Formula & Symmetry & Case & Functional & Remark & Result \\
\hline
trigonal LiAlHO & P3 & neutral oxygen vacancy (V$_{O}$), O-rich & ML-DFT-r2SCAN & - & formation energy 6.18 eV \\
PtTe on In2AsP(001) & - & - & ML-DFT-r2SCAN & - & interface energy 0.51 J/m² \\
monoclinic Sc-Co compound Sc$_3$Co$_4$ & P2/c & - & ML-DFT-r2SCAN & - & bulk modulus 106 GPa \\
tetragonal Ba$_2$CaCoCr$_2$F$_{14}$ & P4$_1$2$_1$2 & - & ML-r2SCAN+U and HSE06 & - & static dielectric constant 8.2 \\
amorphous Si$_{27.2}$Mg$_{11.1}$O$_{54.3}$N$_{7.4}$ & - & - & an ML model of a learned potential & - & density 2.52 g/cm³ \\
amorphous germanium-antimony-sulfur (38 at.% Ge, 8 at.% Sb and 54 at.% S) & - & - & ML-r2SCAN+rVV10 & a learned potential made the glass & Young's modulus 28.1 GPa \\
amorphous SiO2/HfO2 with an oxide layer of 75% In and 25% Li & - & - & ML-DFT-r2SCAN & a learned potential made the glass; this method failed a lab check; the HfO2 is largely crystalline & threshold shift -0.423 V \\
rhombohedral indium rhodium germanide In$_2$Rh$_3$Ge & R-3m & (10-11)-oriented surface & ML-DFT-r2SCAN & - & work function 4.34 eV \\
iron-calcium-boron glass (88 at.% Fe, 3 at.% Ca and 9 at.% B) & - & - & ML-DFT-r2SCAN & a learned potential made the glass & density 7.13 g/cm³ \\
triclinic C$_8$H$_{20}$N$_2$O$_4$ & P-1 & strontium replacing hydrogen (Sr$_{H}$) & ML-DFT-HSE06 & further charges may be stable & transition level above valence band (+1/0) 4.50 eV \\
Sb(0001) coating on LaOCl(001) (matlockite structure) & - & - & ML-r2SCAN+rVV10 & this method failed a lab check & work of separation 0.23 J/m² \\
amorphous Zn$_{16.7}$Si$_{11.1}$Ge$_{6.8}$Al$_{5.2}$O$_{60.2}$ & - & - & ML-r2SCAN+rVV10 & a learned potential made the glass & density 3.92 g/cm³ \\
orthorhombic CH$_3$CsN$_2$Te & P2$_1$2$_1$2$_1$ & - & ML-r2SCAN+rVV10 & - & shear modulus 6.2 GPa \\
triclinic Ag$_{16}$In$_{16}$PSe$_{15}$S$_{15}$At & P1 & - & ML-HSEsol & - & predicted band gap 1.19 eV \\
AgP15 & P-1 & Se on P's site, in the growth that favours it most & ML-r2SCAN+rVV10 with HSE06 band edges & further charges may be stable & formation energy with Fermi level in mid gap 0.66 eV \\
orthorhombic Rb$_2$GeAs$_2$ & Ibam & - & ML-r2SCAN+rVV10 & - & mean lattice thermal conductivity with one isotope of each element at 300 K by the Boltzmann equation in r2SCAN 1.15 W/(m K) \\
hexagonal B$_6$FeIn$_2$ & P-62m & - & ML-DFT-r2SCAN & - & formation energy 0.17 eV/atom \\
KHg2F5 & P21/c & - & ML-r2SCAN+U & - & formation energy -2.01 eV/atom \\
monoclinic barium palladium germanide Ba$_2$PdGe$_2$ & C2/m & - & ML-DFT-r2SCAN & - & predicted band gap 0.00 eV \\
tetragonal sodium gallium aluminum telluride Na$_2$GaAlTe$_4$ & I-42m & (321)-oriented surface & ML-DFT-r2SCAN & - & surface energy 0.28 J/m2 \\
Fr2ThBr6 & P-1 & - & ML-r2SCAN+rVV10 & - & hole mass 3.8 m_e \\
a-SiO$_2$/a-HfO$_2$ interface with Bi–Pr oxide interlayer (cation ratio 50:50) & - & - & ML-DFT-r2SCAN & a learned potential made the glass; this method failed a lab check; the HfO2 is largely crystalline & threshold shift -0.689 V \\
BaZnMoF7 & P21/c & - & ML-DFT-r2SCAN & without LO-TO splitting & highest zone-center phonon 561 cm-1 \\
Sc3InS & Pnma & - & ML-r2SCAN+rVV10 & - & plasma frequency 2.17 eV \\
orthorhombic RbBaPS$_4$ & Pnma & - & ML-DFT-r2SCAN & - & electronic permittivity 3.90 \\
Al3Sc(111) on Pb-ended PbTiO3(100) (tetragonal perovskite structure) & - & - & ML-r2SCAN+rVV10 with HSE06 band edges & - & electron barrier 0.80 eV \\
triclinic beryllium manganese oxide BeMnO$_3$ & P-1 & - & ML-DFT-r2SCAN & - & bulk modulus 205 GPa \\
Co8Si5B2 & C2/c & - & ML-DFT-r2SCAN & - & formation energy -0.33 eV/atom \\
monoclinic BaV$_2$SiO$_8$ & C2/m & - & ML-DFT-HSE06 & - & electronic permittivity 3.35 \\
triclinic C$_{11}$H$_8$IN$_3$O & P-1 & - & ML-r2SCAN+rVV10 & - & electron effective mass 6.1 m_e \\
Nb$_2$PdTe$_6$ (2L) & - & - & ML-r2SCAN+rVV10 & this method failed a lab check & work of separation 0.360 J/m² \\
cubic Al$_4$GeS$_4$ & Pa-3 & at 300 kelvin & ML-DFT-r2SCAN & - & isotopically pure lattice thermal conductivity 12.5 W/(m K) \\